Compound  Space group  System  Functional  Remark  Result
GaAs0.25Sb0.75/In0.4375Al0.5625As0.6875Sb0.3125 on GaAs(110)  -  -  ML-HSE06 + SOC  this method failed a lab check  electron barrier from the first layer into the second layer -0.04 eV
SrS6F5  Cmcm  -  ML-r2SCAN and r2SCAN+rVV10  -  ε_s 6.7
TiTaMoRh  F-43m, #216  -  ML-DFT-r2SCAN  -  incompressibility 231 GPa
hexagonal Na3Sb(10-10)/hexagonal MoS2(0001) stack  -  -  ML-r2SCAN+rVV10  this method failed a lab check  ideal work of separation 0.35 J m-2
Mg2NbO3P  Cmcm, #63  -  ML-DFT-r2SCAN  -  effective hole mass 0.55 m_0
Ba contact on β-Ga2O3(001)  -  -  ML-DFT-r2SCAN  -  interfacial energy -3.71 J m-2
Sm2CoMnO6  P21/c  -  ML-r2SCAN+U and HSE06  -  high-frequency dielectric constant ε_∞ 5.53
Se3(PO4)2  P2_1/c, #14  -  ML-r2SCAN+U  without LO-TO splitting  ω_max(Γ) 1213 cm⁻¹
NaTmGe  Pnma  (011) surface  ML-DFT-r2SCAN  4f levels left out  E_vac − E_VBM 2.91 eV
Re(10-10)/single-layer Bi2Te3 contact  -  -  ML-r2SCAN+rVV10  -  rigid work of separation 3.25 J m-2
MgRh2Al2  P4/mbm  -  ML-DFT-r2SCAN  -  formation energy from the elements -0.82 eV/atom
BaMg16Cd7Hg8S32  P21  -  ML-HSEsol  without LO-TO splitting  ω_max(Γ) 386 cm⁻¹